Estimates, from a fitted model

For each compound: ML-estimated Debye temperature [kelvin]; ML-estimated bulk modulus [GPa]
AlNiLa is 260 74
Zn₂MnSr₂P₂O₂ is 290 71
ZrPPt (Pnma) is 316 189
Pd₅Mg₂Ca is 280 109
Ni₂TiZnP₂ is 432 151
lutetium(III) bromide is 136 17.7
Co₃ZnGe₂ is 440 163
ZrPt₀.₄Ir₁.₆ (P6₃/mmc) is 296 250
BaK₂S₄Sn is 206 23.7
RbI₀.₃₁Br₀.₆₉ (F-43m) is 124 13.3
NiZrP is 448 169
Sn3Te3Ir2 is 245 98
Ba2NiP3F13 is 289 33.9
CuYBaSe₃ is 230 49.2
IS₂ (P2₁/c) is 140 10.5
Sn0.45In0.55Te (Fm-3m) is 165 34.2
Ni₄SrSb₁₂ is 258 81
Cu₃Ru₄SrO₁₂ is 495 224
BaRu2 is 157 91
Rb6CaMnSe4Te is 156 21.2
Mo₅B₃ is 586 305
SrGa₀.₈In₀.₂Ge is 257 48.3
TaSe₁.₅₄S₀.₄₆ (P6₃/mmc) is 202 49.1
NbPPt (P-62m) is 298 223
BrPdTe₅ is 161 27.3
YAgO₂ is 304 116
ScBH is 840 132
FInTb is 232 67
Au₃Ca₄ is 181 45.1
TbOs4Ge12 is 342 151
As₀.₃Nb₀.₇ is 374 185
K6Mn2TcSe3O16 is 270 32.7